| Formula | Space group | Method | Interband ε2 (1 eV) |
|---|---|---|---|
| Cu2Au3Se | Cmmm, #65 | ML-r²SCAN | 27.0 |
| HfCo2Ag | P4/mmm | ML-r²SCAN | 20.4 |
| ScInP2Pd5Pt2 | P-4m2, #115 | ML-r²SCAN | 30.3 |
| Y6VSn2As2Se3 | P-3m1 | ML-r²SCAN+rVV10 | 14.4 |
| Ti2AlPd2Pt6W2 | C2/m | ML-r²SCAN | 41.2 |
| FeSb2P2IrAu2Se3 | P4/mmm | ML-r²SCAN | 23.4 |
| Hf9Ti8GaN12 | Fm-3m, #225 | ML-r²SCAN | 41.6 |
| Au6Bi2Ge | C2/m, #12 | ML-r²SCAN | 55.1 |
| Ba2Mg6P3 | P3m1, #156 | ML-r²SCAN | 10.6 |
| Ca2CoGa4Fe2 | R-3m, #166 | ML-r²SCAN | 34.9 |
| BaNi2Al9 | P6/mmm, #191 | ML-r²SCAN | 28.0 |
| Y2Pd4InAl | P-3m1, #164 | ML-r²SCAN | 21.7 |
| RhZr6S12 | C2/m, #12 | ML-r²SCAN | 6.1 |
| RhIrZnSn | I-4m2, #119 | ML-r²SCAN | 15.7 |
| SrTi4ZnAl2 | R-3m | ML-r²SCAN | 31.3 |
| Zr3Al2 | P42/mnm, #136 | ML-r²SCAN | 30.0 |
| NiSnTe | P21/c, #14 | ML-r²SCAN | 26.7 |
| LaAu2Np2 | P4/nmm | ML-r²SCAN | 41.4 |
| CsP5W2Au6 | R-3m, #166 | ML-r²SCAN | 11.8 |
| HfMoRu2 | P4/mmm, #123 | ML-r²SCAN | 34.8 |
| InGe | P63/mmc | ML-r²SCAN | 24.0 |
| BaAuZn | P63/mmc, #194 | ML-r²SCAN | 19.9 |
| Ca4In3Ge | C2/m, #12 | ML-r²SCAN | 20.0 |
| SrIr5 | P6/mmm, #191 | ML-r²SCAN | 56 |
| Ru2SbGa2 | P4/mbm, #127 | ML-r²SCAN | 23.2 |
| NaY21Cu9Te6S3 | Pmc21, #26 | ML-r²SCAN | 28.3 |
| Hf6ScSiC2 | Amm2, #38 | ML-r²SCAN | 25.1 |
| Nd2Sc3Si4Pt6 | P4/mmm, #123 | ML-r²SCAN | 25.0 |
| Mg2Zr3Rh5 | R-3m, #166 | ML-r²SCAN | 35.3 |
| Ti4CrGa3 | I4/mmm | ML-r²SCAN | 29.2 |
| Nb6ZnNi27Ag2 | R3m, #160 | ML-r²SCAN | 61 |
| Y3F2Au | P-3m1 | ML-r²SCAN | 23.0 |